According to ML-r²SCAN, a-AlSiLaOxNy (Al:Si:La = 57:35:8, O:N = 65:35) (remark: a learned potential made the glass) has a predicted electronic band gap taking tail states into account of 3.17 eV. At the ML-HSE level, amorphous Se49Al40Ta11 oxide (remark: a learned potential made the glass) shows a predicted electronic band gap taking tail states into account of 4.62 eV. At the ML-r²SCAN level, a-AlScSiOxNy (Al:Sc:Si = 37:32:31, O:N = 66:34) (remark: a learned potential made the glass) shows a predicted electronic band gap taking tail states into account of 3.10 eV. At the ML-HSE level, a-ScAlOxNy (Sc:Al = 94:6, O:N = 82:18) (remark: a learned potential made the glass) shows a predicted electronic band gap taking tail states into account of 3.91 eV. At the ML-HSE level, a-Si0.84Al0.16O1.92 (remark: a learned potential made the glass) shows a predicted electronic band gap taking tail states into account of 6.16 eV. At the ML-HSE level, a-SiTaYOxNy (Si:Ta:Y = 67:24:9, O:N = 93:7) (remark: a learned potential made the glass) shows a predicted electronic band gap taking tail states into account of 4.38 eV. According to ML-r²SCAN, amorphous Si96La4 oxide (remark: a learned potential made the glass) has a predicted electronic band gap taking tail states into account of 5.04 eV. At the ML-r2SCAN+D3 level, a-Ga0.15S0.85 (remark: a learned potential made the glass) shows a predicted electronic band gap ignoring tail states of 1.74 eV. At the ML-HSE level, glassy SiO$_{2}$–TiO$_{2}$ (88 mol% SiO$_{2}$, 12 mol% TiO$_{2}$) (remark: a learned potential made the glass) shows a predicted electronic band gap taking tail states into account of 5.39 eV. At the ML-r2SCAN+D3 level, a-Ga0.08Ge0.12Te0.29S0.51 (remark: a learned potential made the glass) shows a predicted electronic band gap ignoring tail states of 1.30 eV. At the ML-HSE level, a-LaAlOxNy (La:Al = 58:42, O:N = 93:7) (remark: a learned potential made the glass) shows a predicted electronic band gap taking tail states into account of 4.32 eV. According to ML-r2SCAN+D3, a-Ge0.14As0.08S0.78 (remark: a learned potential made the glass) has a predicted electronic band gap ignoring tail states of 2.40 eV. At the ML-HSE level, a-Ge0.06Si0.15Te0.62Se0.17 (remark: a learned potential made the glass) shows a predicted electronic band gap ignoring tail states of 1.56 eV. According to ML-HSE, a-Si0.7Y0.22Mg0.04Al0.04O1.83 (remark: a learned potential made the glass) has a predicted electronic band gap taking tail states into account of 5.85 eV. According to ML-r2SCAN+D3, amorphous As20Si20Ge50Se10 (remark: a learned potential made the glass) has a predicted electronic band gap ignoring tail states of 1.38 eV. According to ML-HSE, a-Ge0.39Sb0.08Se0.1S0.43 (remark: a learned potential made the glass) has a predicted electronic band gap ignoring tail states of 2.10 eV.